Machine-learning estimates, not calculations

With surrogate r²SCAN, we obtain for La migration by the interstitial mechanism in SiGe [F-43m] (ordered zinc-blende, charge +3) a migration barrier of 1.46 eV.
With estimated r²SCAN, we obtain for Cr migration by the vacancy mechanism in TiN [Fm-3m] (rock-salt, on N's site, paired with a vacancy of N) a migration barrier of 3.68 eV.
With ML-predicted r²SCAN, we obtain for interstitial Cr (Cr_i) diffusion in rhombohedral LaAlO3 (neutral) a migration barrier of 1.61 eV.
With estimated HSE, we obtain for interstitial Re (Re_i) diffusion in diamond-cubic Si (neutral) a migration barrier of 1.72 eV.
Calculations on Mn migration by the interstitial mechanism in GeO2 [P42/mnm] (rutile, charge +2) with ML-predicted HSE yield a migration barrier of 0.47 eV.
Calculations on interstitial As (As_i) diffusion in wurtzite BeO (+5 charge state) with estimated r²SCAN yield a migration barrier of 3.42 eV.
Calculations on interstitial Hf (Hf_i) diffusion in tetragonal ZrO2 (+2 charge state) with estimated r²SCAN yield a migration barrier of 2.02 eV.
With surrogate r²SCAN, we obtain for interstitial Ta (Ta_i) diffusion in ordered ferroelectric Hf0.5Zr0.5O2 (+2 charge state) a migration barrier of 2.27 eV.
Calculations on interstitial Be (Be_i) diffusion in rock-salt MgO (neutral) with ML-estimated HSE yield a migration barrier of 1.65 eV.
With surrogate r²SCAN, we obtain for Ni migration by the vacancy mechanism in La2O3 [P-3m1] (hexagonal, on La's site, paired with a vacancy of La, charge -4) a migration barrier of 1.56 eV.
With surrogate HSE, we obtain for diffusion of Zn-site Re via Zn vacancies in wurtzite ZnO (+3 charge state) a migration barrier of 2.37 eV.
With ML-estimated r²SCAN, we obtain for diffusion of O-site P via O vacancies in corundum Al2O3 (+1 charge state) a migration barrier of 2.61 eV.
With ML-estimated HSE, we obtain for diffusion of Ga-site W via Ga vacancies in β-Ga2O3 (neutral) a migration barrier of 3.05 eV.
With ML-r²SCAN, we obtain for diffusion of O-site Te via O vacancies in bixbyite Sc2O3 (+2 charge state) a migration barrier of 2.49 eV.
With ML-r²SCAN, we obtain for interstitial Mn (Mn_i) diffusion in 4H-SiC (-1 charge state) a migration barrier of 2.39 eV.
With ML-predicted r²SCAN, we obtain for diffusion of C-site Bi via C vacancies in diamond-cubic C (-2 charge state) a migration barrier of 9.48 eV.
With ML-r²SCAN, we obtain for interstitial Cl (Cl_i) diffusion in rutile TiO2 (+3 charge state) a migration barrier of 1.27 eV.
Calculations on interstitial Pd (Pd_i) diffusion in zinc-blende InP (+2 charge state) with estimated r²SCAN yield a migration barrier of 0.77 eV.
Calculations on interstitial Co (Co_i) diffusion in wurtzite GaN (+3 charge state) with ML-estimated r²SCAN yield a migration barrier of 1.87 eV.
With estimated r²SCAN, we obtain for Sn migration by the interstitial mechanism in Si2N2O [Cmc21] (orthorhombic, charge 0) a migration barrier of 0.93 eV.
Calculations on interstitial Au (Au_i) diffusion in fluorite-type CaF2 (+3 charge state) with surrogate r²SCAN yield a migration barrier of 2.23 eV.
Calculations on interstitial Ag (Ag_i) diffusion in zircon-type ZrSiO4 (+2 charge state) with ML-estimated HSE yield a migration barrier of 0.27 eV.
Calculations on interstitial C (C_i) diffusion in zinc-blende GaSb (+2 charge state) with estimated r²SCAN yield a migration barrier of 0.76 eV.
With ML-predicted r²SCAN, we obtain for interstitial La (La_i) diffusion in zinc-blende BAs (+1 charge state) a migration barrier of 2.43 eV.
With ML-r²SCAN, we obtain for diffusion of N-site Re via N vacancies in rock-salt ZrN a migration barrier of 3.8 eV.
Calculations on interstitial Cr (Cr_i) diffusion in hexagonal BN (+3 charge state) with surrogate HSE yield a migration barrier of 0.92 eV.
Calculations on diffusion of Se-site S via Se vacancies in zinc-blende ZnSe (+2 charge state) with surrogate r²SCAN yield a migration barrier of 1.57 eV.
Calculations on interstitial Ni (Ni_i) diffusion in bixbyite In2O3 (+4 charge state) with estimated r²SCAN yield a migration barrier of 1.86 eV.
Calculations on interstitial Br (Br_i) diffusion in bulk 2H-WS2 (-1 charge state) with ML-predicted HSE yield a migration barrier of 1.07 eV.
Calculations on interstitial Sn (Sn_i) diffusion in garnet Y3Al5O12 (+4 charge state) with ML-r²SCAN yield a migration barrier of 1.67 eV.
With ML-estimated HSE, we obtain for H migration by the interstitial mechanism in InGaAs2 [P-4m2] (ordered zinc-blende, charge -1) a migration barrier of 0.76 eV.
Calculations on interstitial W (W_i) diffusion in zinc-blende GaP (+4 charge state) with surrogate r²SCAN yield a migration barrier of 1.82 eV.